MnB4O7 (Cmcm) | ML-r2SCAN+U | isochoric specific heat at 298 K: 0.721 J/(g K)
CaAg₂Au₂ (P4/mbm) | ML-r²SCAN | formation energy with spin-orbit coupling: -0.36 eV/atom
Be5Ge3 (I4/mcm) | ML-r²SCAN | zero point energy: 54.7 meV/atom
K₃AcB₃H₁₅ (P3̄c1) | ML-r²SCAN | estimated least direct gap slope with log volume: 0.66 eV
Ga₅Si (Cm) | ML-r²SCAN | resistivity times mean free path along best axis: 7.9 ×10⁻¹⁶ Ω m²
zinc metagermanate (R3c), samarium replacing zinc (SmZn), in the growth limit that most favours this defect | ML-r2SCAN with HSE06 band edges (remark: further charges may be stable) | formation energy with Fermi level at valence band top (charge +1): -1.52 eV
MgTiN₂ (I4̄2d) | ML-r²SCAN | highest longitudinal phonon frequency at gamma: 837 cm-1
FeVSiO₅ (C2/c) | ML-r2SCAN+U | vibrational free energy (100 K): 81.9 meV/atom
Y₄SbAsSe₂ (P2/m) | ML-r2SCAN+rVV10 | states at Fermi level with spin-orbit coupling: 0.351 per eV per atom
CaMg5Pt2 (Immm) | ML-r²SCAN | longitudinal sound speed: 4.08 km/s
YRh₂SbAs (P4/mmm) | ML-r²SCAN | elastic constant (C33): 207 GPa
In₂AlAs₃ (I4̄m2), (116) surface plane, from the bulk band edges | ML-r2SCAN+rVV10 | electron affinity: 4.33 eV
LiAcZn₂H₈ (P3̄) | ML-r2SCAN with spin–orbit coupling | valence spin splitting: 0.00 meV
CuZnO2 (Cmme) | ML-r²SCAN | isochoric specific heat at 298 K: 0.506 J/(g K)
Ba₃Al₂O₆ (I4/mmm), (101) surface plane | ML-r²SCAN | estimated gap at face: 2.03 eV
ordered Mg₀.₅Hg₀.₂₅Zn₀.₂₅S (I4̄2m), nitrogen replacing sulfur (NS), in the growth limit that most favours this defect | ML-r2SCAN with HSE06 band edges (remark: further charges may be stable) | formation energy with Fermi level at valence band top (charge +2): 2.98 eV